Approximate values from a learned model (not simulated directly):

## calcium ferrite-type strontium samarium oxide
ML-r²SCAN results
modulus of rigidity (G): 56 GPa

## Ga3RhBa (P-3m1, #164)
ML-r²SCAN results
modulus of rigidity (G): 32.5 GPa

## Y3GdO6 (Ia-3)
ML-r²SCAN results
modulus of rigidity (G): 64 GPa

## In2Ba5Ge (I4/mcm, #140)
ML-GGA-PBEsol results
modulus of rigidity (G): 9.8 GPa

## Zn3YSr8O16 (P4/m, #83)
ML-r2SCAN+U results
modulus of rigidity (G): 47.4 GPa

## LiV3O3F7 (P1)
ML-r2SCAN+U results
modulus of rigidity (G): 34.6 GPa

## Sn2VO5 (C2/c)
ML-r2SCAN+U results
modulus of rigidity (G): 68 GPa

## Pt11W3 (Amm2, #38)
ML-r²SCAN results
modulus of rigidity (G): 99 GPa

## Ir2ZnS5 (P21/m, #11)
ML-r2SCAN+rVV10 results
modulus of rigidity (G): 56 GPa

## V2SnK2O7 (P-1, #2)
ML-r2SCAN+rVV10 results
modulus of rigidity (G): 17.6 GPa

## Ga2Cd2S5 (C2, #5)
ML-LDA results
modulus of rigidity (G): 20.3 GPa

## MnNiF4 (I41md, #109)
ML-r2SCAN+U results
modulus of rigidity (G): 34.7 GPa